Approximate values: calculated results with some random noise added.

Estimated migration barrier in all three dimensions for V$_{Ge}$-mediated O$_{Ge}$ diffusion in diamond-cubic germanium (q=0) (remark: At the lowest form or the saddle a carrier is only weakly bound, and spreads over much of the supercell) (approximate r2SCAN meta-GGA): 1.10 eV.
Approximate r2SCAN meta-GGA puts the E$_{mig}$ along [0 0 1] for W interstitial migration in corundum alumina (q=+2, unpaired electrons: 2) (remark: 1 of the search's elastic bands or relaxations gave no result, which could hide a lower path) at about 3.95 eV.
Turning to Ta interstitial migration in zinc-blende boron arsenide (q=0, unpaired electrons: 1), the approximate HSE06 hybrid DFT migration barrier in all three dimensions amounts to about 3.51 eV.
In the approximate HSE06 hybrid DFT description of Zr interstitial migration in zinc-blende gallium antimonide (q=+1, unpaired electrons: 3) (remark: If the spin changes on the way, to 1 unpaired electrons, the barrier in r2SCAN could be as low as 1.47 eV), the migration barrier in all three dimensions is 2.16 eV.
In the approximate r2SCAN meta-GGA description of Mo interstitial migration in zinc-blende ZnTe (q=0) (remark: The search reached its limit of time before it had tried every likely hop, so a lower path is likelier than usual; At the highest saddle the closed shell isn't the lowest electronic state; If the spin changes on the way, to 4 unpaired electrons, the barrier in r2SCAN could be as low as 0.58 eV; If the spin changes on the way, to 4 unpaired electrons, the barrier in HSE06 could be as low as 0.59 eV; If the spin changes on the way, to 2 unpaired electrons, the barrier in r2SCAN in the smaller cell could be as low as 1.16 eV), the migration barrier in all three dimensions is 2.2 eV.
For Cu migration by the interstitial mechanism in MoS2 (P63/mmc, bulk 2H, charge +1), the approximate r2SCAN meta-GGA E$_{mig}$ within the (0 0 1) plane is 0.70 eV.
For V$_{Ga}$-mediated Ca$_{Ga}$ diffusion in zinc-blende gallium arsenide (q=-4) (remark: The guest and the vacancy have formal charges of one sign, so they may repel, and be kept together only by the definition; The r2SCAN search in 216 sites also met a path whose top is at only about 1.9 eV; The lowest form's or the saddle's largest moves, in the smaller cell and then in HSE06, add up to over 0.8 Å, so HSE06's value is less sure), we find the approximate HSE06 hybrid DFT migration barrier in all three dimensions to be about 2.07 eV.
Property: E$_{mig}$ along [0 0 1]; system: Si migration by the interstitial mechanism in HfO2 (Pca21, polar orthorhombic, charge 0); approximate HSE06 hybrid DFT value: 0.95 eV.
Estimated migration barrier in all three dimensions for V$_{As}$-mediated P$_{As}$ diffusion in zinc-blende aluminum arsenide (q=-1) (approximate HSE06 hybrid DFT): 2.88 eV.
